Task: estimate the ML-DFT-r2SCAN result for the (11-20) surface of CaGaPS (R3m).
Answer: ionization potential (IP) 4.4 eV

Task: estimate the ML-DFT-r2SCAN result for Al4TiSc8Mg3 (R3m).
Answer: formation energy from the elements -0.2 eV per atom

Task: estimate the ML-r²SCAN+rVV10 result for C15H8O7Mo (P-1).
Answer: electron effective mass m* 6 mₑ

Task: estimate the ML-DFT-r2SCAN result for the ZrC–diamond(001) interface.
Answer: interfacial energy per unit area (γ_int) 4.4 J/m^2